Estimated by a model fitted to DFT

surrogate r2SCAN+rVV10 predicts that Pt (110) [Fm-3m]/TiAl3 (001) [I4/mmm] has an interfacial work of separation of 5.52 J m-2.
surrogate r2SCAN+rVV10 gives AgScSe2 (10-14) [P-3m1]/MnSe (100) [Fm-3m] an interfacial work of separation of 0.84 J m-2.
surrogate r2SCAN+rVV10 predicts that LaAsTe (101) [Pnma]/NdSe2 (100) [P21/c] has an interfacial work of separation of 0.63 J m-2.
surrogate r2SCAN+rVV10 gives TaN (100) [Fm-3m]/TaNi2 (110) [I4/mmm] an interfacial work of separation of 3.17 J m-2.